Calculated results with some random noise added

With approximate r2SCAN meta-GGA, we obtain for copper interstitial migration in β-Ga2O3 (q=+1) an Em along [0 1 0] of 0.38 eV. Calculations on the Cu_i–Al_Hf center in monoclinic HfO2 with approximate HSE06 hybrid DFT yield a (+/0) level's depth below the conduction band minimum of 2.44 eV. With approximate r2SCAN meta-GGA, we obtain for the fluorine–vacancy pair moving on the oxygen sublattice in bixbyite In2O3 (q=+1) (remark: r2SCAN's barrier changed by -0.48 eV from the smaller supercell to the larger, so it may not be converged in the cell's size; The final single points moved r2SCAN's barrier by +0.17 eV, so it depends on the k-points, or on which electronic state a run finds; At the lowest form or the saddle a carrier is only weakly bound, and spreads over much of the supercell) an energy barrier for three-dimensional migration of 1.15 eV. With approximate HSE06 hybrid DFT, we obtain for the Zn_Ga–Cu_Ga center in cubic GaAs a complex binding energy (isolated defects minus complex) for neutral pair from neutral constituents of 0.67 eV. Calculations on antimony interstitial migration in monoclinic ZrO2 (q=+5) with approximate r2SCAN meta-GGA (remark: r2SCAN's barrier changed by -0.31 eV from the smaller supercell to the larger, so it may not be converged in the cell's size) yield an Em along [1 0 1] of 2.31 eV. Calculations on the P_Si–B_C center in zinc blende SiC with approximate HSE06 hybrid DFT yield a complex binding energy (isolated defects minus complex) for neutral pair from neutral constituents of 2.87 eV. Calculations on the Y_Hf–W_Hf center in HfZrO4 (space group Pc, no. 7) (alloy in an ordered configuration) with approximate HSE06 hybrid DFT yield a (-/2-) level relative to the valence band maximum of 4.78 eV. Calculations on the Li_i–C_O center in α-quartz SiO2 (space group P3221, no. 154) with approximate HSE06 hybrid DFT yield a complex binding energy (isolated defects minus complex) for neutral pair from neutral constituents of 3.78 eV. Calculations on the N_O–F_O center in zircon (ZrSiO4) with approximate HSE06 hybrid DFT (remark: F_O–N_O(+5) may not be converged; the host may rearrange around F_O–N_O(+5)) yield a (5+/2+) level relative to the valence band maximum of 1.16 eV. With approximate r2SCAN meta-GGA, we obtain for ruthenium interstitial migration in bixbyite Sc2O3 (q=+2) (remark: At the highest saddle the closed shell isn't the lowest electronic state; If the spin changes on the way, to 2 unpaired electrons, the barrier in r2SCAN could be as low as 3.01 eV; If the spin changes on the way, to 2 unpaired electrons, the barrier in HSE06 could be as low as 3.08 eV) an energy barrier for three-dimensional migration of 3.51 eV. With approximate HSE06 hybrid DFT, we obtain for the v_Mo–Se_S center in 2H-MoS2 a (0/-) level relative to the valence band maximum of -0.21 eV. Calculations on the v_Al–Be_Al center in zinc blende AlAs (space group F-43m, no. 216) with approximate HSE06 hybrid DFT (remark: the host may rearrange around Be_Al–v_Al(0); Be_Al–v_Al can rearrange into a lower defect; v_Al can rearrange into a lower defect) yield a complex binding energy (isolated defects minus complex) for neutral pair from neutral constituents of 0.99 eV. With approximate HSE06 hybrid DFT, we obtain for the S_N–P_N center in hexagonal GaN a complex binding energy (isolated defects minus complex) for neutral pair from neutral constituents of 0.34 eV. Calculations on the Sn_In–S_P center in zinc blende InP (space group F-43m, no. 216) with approximate HSE06 hybrid DFT yield a (2+/0) level relative to the valence band maximum of 1.04 eV. With approximate r2SCAN meta-GGA, we obtain for Pd migration by the vacancy mechanism in Ir (space group Fm-3m) (fcc, on Ir's site, paired with a vacancy of Ir) an energy barrier for three-dimensional migration of 2.59 eV. Calculations on the Sn_Zn–Sn_Zn center in zincite (ZnO) with approximate HSE06 hybrid DFT (remark: at or just beyond a band edge in HSE06) yield a (2+/0) level relative to the valence band maximum of 2.26 eV. With approximate HSE06 hybrid DFT, we obtain for the v_Si–Bi_Si center in Si-I (remark: the host may rearrange around v_Si(-2)) a complex binding energy (isolated defects minus complex) for Fermi energy at the conduction band edge of 2.02 eV. With approximate HSE06 hybrid DFT, we obtain for the Cu_i–La_Al center in corundum (Al2O3) (remark: La_Al–Cu_i(+2) is lower with its parts further apart) a (3+/2+) level's depth below the conduction band minimum of 7.02 eV. Calculations on lanthanum interstitial migration in anatase TiO2 (q=+3) with approximate HSE06 hybrid DFT yield a migration barrier within the (0 0 1) plane of 1.81 eV. With approximate HSE06 hybrid DFT, we obtain for the Hf_Al–B_Al center in w-AlN a complex binding energy (isolated defects minus complex) for B_Al (q = 0) + Hf_Al (q = 0) ⇌ (B_Al-Hf_Al) (q = 0) of 0.39 eV. With approximate HSE06 hybrid DFT, we obtain for the C_As–As_B center in cubic BAs (space group F-43m, no. 216) (remark: As_B–C_As(0) can rearrange into a lower defect; As_B–C_As can rearrange into a lower defect) a complex binding energy (isolated defects minus complex) for neutral pair from neutral constituents of 2.89 eV. With approximate HSE06 hybrid DFT, we obtain for In on Sn's site next to Nb on Sn's site in rutile SnO2 (space group P42/mnm) a complex binding energy (isolated defects minus complex) for Fermi energy at the conduction band edge of 0.91 eV. With approximate HSE06 hybrid DFT, we obtain for the F_i–C_Si center in zinc blende SiGe (space group F-43m, no. 216) (alloy in an ordered configuration) (remark: C_Si–F_i(+1) can rearrange into a lower defect; C_Si(0) can rearrange into a lower defect; F_i(+1) can rearrange into a lower defect; F_i can rearrange into a lower defect) a complex binding energy (isolated defects minus complex) for C_Si (q = 0) + F_i (q = +1) ⇌ (C_Si-F_i) (q = +1) of 0.25 eV. Calculations on helium interstitial migration in zinc blende GaP (q=0) with approximate HSE06 hybrid DFT yield an energy barrier for three-dimensional migration of 0.81 eV.